Estimated by a model fitted to DFT

Calculations on Fm-3m TbAs(100) on Pm-3m TmIn3(100) with ML-estimated r2SCAN+rVV10 yield an ideal work of separation (W_sep) of 1.39 J m-2.

With ML-estimated r2SCAN+rVV10, we obtain for Pnma TiSi(110) on C2/c Pd5B2(100) an ideal work of separation (W_sep) of 3.19 J m-2.

With ML-estimated r2SCAN+rVV10, we obtain for cubic TiRu(111)/cubic HfB₁₂(100) an ideal work of separation (W_sep) of 4.61 J m-2.

Calculations on cubic V₃Ge(111)/trigonal MgBe₂N₂(0001) with ML-estimated r2SCAN+rVV10 (remark: this method failed a lab check: work of separation) yield an ideal work of separation (W_sep) of 1.79 J m-2.